Ca5Au2O8 (I4/mmm), (101) surface by ML-r2SCAN+rVV10 -> ionization potential 5.19 eV
tetragonal BaHI (001) on orthorhombic KAuO₂ (010) by ML-r2SCAN+rVV10 (remark: this method failed a lab check) -> work of separation 0.13 J/m²
PtSi on diamond (001) by ML-DFT (r2SCAN) -> interface energy 3.87 J/m²
CoSb₂S₂O₄F₁₂ (P1̄) by ML-hybrid DFT (HSE06) -> estimated band gap 4.40 eV
Ge₁₂Te₂S₉O (P3m1), neutral tellurium vacancy, Te-rich growth conditions by ML-r2SCAN+rVV10 -> formation energy 1.38 eV
BaScPt₈Ga₂ (P6/mmm) by ML-DFT (r2SCAN) -> plasma frequency 3.74 eV
Cu₂Pt₁₃ (P1̄) by ML-DFT (r2SCAN) -> shear modulus 71 GPa
MnTiO₄ (C2/m) by ML-r2SCAN+rVV10 -> shear modulus 78 GPa
amorphous Si68La18Ta9Yb5 oxide by ML-DFT (r2SCAN) (remark: a learned potential made the glass) -> formation energy -3.08 eV/atom
Ag₃GaO₃ (C2/m) by ML-DFT (r2SCAN) -> static dielectric constant 13.3
amorphous Si₀.₇₆Sc₀.₂₄O₁.₈₈ by ML-DFT (r2SCAN) (remark: a learned potential made the glass) -> formation energy -3.06 eV/atom
BeSi₂C₂ (P3m1) by ML-DFT (r2SCAN) -> formation energy -0.03 eV per atom
Fm-3m Pt(111) on P63cm YInO3(10-10) by ML-r2SCAN+rVV10 with HSE06 band edges (remark: this method failed a lab check) -> electron barrier 1.24 eV
Cu (111) on BaO (110) by ML-r2SCAN+rVV10 with HSE06 band edges -> electron barrier 0.96 eV
MgZn₂Se₃ (Cmc2₁), (100) slab by an ML model of the study of adsorption in HSE06+D4 (starting from r2SCAN+rVV10's structures) -> adsorption energy of S by HSE06+D4 0.84 eV
NaInSe₂ (P4̄m2), (001) slab by ML-r2SCAN+rVV10 -> surface energy 0.38 J/m²
Ce₃Mg₃Ti₂TcN₉ (Cc), Tcᵢ diffusion, ion charge: 1, path: the easiest by ML-r2SCAN on a learned potential's paths -> migration barrier 1.02 eV
amorphous SiLaOxNy (Si:La = 52:48, O:N = 80:20) by an ML model of a learned potential -> density 4.69 g/cm³
zinc-blende BeTe (110) on zircon-type TbVO₄ (100) by ML-r2SCAN+rVV10 (remark: this method failed a lab check) -> work of separation 0.84 J/m²
RbTa2Nb4S6 (Pmmn) by ML-DFT (r2SCAN) -> plasma frequency 2.32 eV
Ti₂Nb₂Ir (I4/mmm) by ML-DFT (r2SCAN) -> estimated band gap 0.00 eV
amorphous B₁₇Co₇₂Fe₁₁ by ML-DFT (r2SCAN) (remark: a learned potential made the glass; the modulus is about 15% above a fully relaxed glass's) -> Young's modulus 172 GPa
In0.8125Ga0.1875As/In0.5625Al0.25Ga0.1875As on AlSb(110) by ML-HSE06+SOC (remark: this method failed a lab check) -> hole barrier from the first layer into the second 0.06 eV
Tl₂Te₂FBr (Cm) by ML-r2SCAN+rVV10 -> mean electron effective mass 0.34 electron masses